Approximate values from a learned model

Formula	Space group	System	Functional	Remark	Result
ordered Hf0.5Ti0.5NBr	Pmm2	-	ML-r²SCAN+rVV10	-	effective mass of a hole (m*_h) 0.47 mₑ
TlAgZn2Se4	I-42m	-	ML-r²SCAN	-	estimated VBM–CBM gap 0.36 eV
UCo2Ge2	C2/m	-	ML-r²SCAN	-	bulk modulus 125 GPa
La4ZrAs5 (101)	I4	-	ML-GGA-PBEsol	-	work function φ 3.16 eV
Mn9Te2SO24	Cmc21	-	ML-r²SCAN+U	without LO-TO splitting	highest phonon wavenumber at q = 0 (without LO–TO splitting) 983 cm-1
Sc35N36H3	P3m1	-	ML-r²SCAN	-	bulk modulus 186 GPa
Pt(001) on B-ended TaB2(0001) (aluminium diboride structure)	-	-	ML-r²SCAN+rVV10	this method failed a lab check	interfacial work of separation 4.32 J m-2
V4W2C3As3	C2/c	(010) surface	ML-RPBE	-	RPBE adsorption energy of O -0.55 eV